Surrogate-model predictions

Task: estimate the ML-estimated r2SCAN+rVV10 result for tetragonal Hf2Ge(112) deposited on hexagonal Hf2S(0001).
Answer: interfacial work of separation 3.56 J/m^2

Task: estimate the ML-estimated r2SCAN+rVV10 result for cubic Au(100) deposited on hexagonal Y5Ge3(10-10).
Answer: interfacial work of separation 3.31 J/m^2

Task: estimate the ML-estimated r2SCAN+rVV10 result for Fm-3m NbN(100) on Cmcm BaPd(010).
Answer: interfacial work of separation 0.98 J/m^2

Q: What does ML-estimated r2SCAN+rVV10 give for cubic YH2(110) deposited on rhombohedral Bi2Te3(0001) (remark: this method failed a lab check: work of separation)?
A: The interfacial work of separation is 1.13 J/m^2.

Task: estimate the ML-estimated r2SCAN+rVV10 result for hexagonal LaGa2(0001) deposited on orthorhombic CuTe(001).
Answer: interfacial work of separation 1.79 J/m^2

Task: estimate the ML-estimated r2SCAN+rVV10 result for cubic Th(110) deposited on monoclinic ZnWO4(010) (remark: this method failed a lab check: work of separation).
Answer: interfacial work of separation 1.84 J/m^2

Task: estimate the ML-estimated r2SCAN+rVV10 result for hexagonal Zr5Al3C(0001) deposited on hexagonal WB2(0001).
Answer: interfacial work of separation 4.8 J/m^2

Q: What does ML-estimated r2SCAN+rVV10 give for cubic LaRu2(100) deposited on orthorhombic ZrPtGe(100)?
A: The interfacial work of separation is 3.68 J/m^2.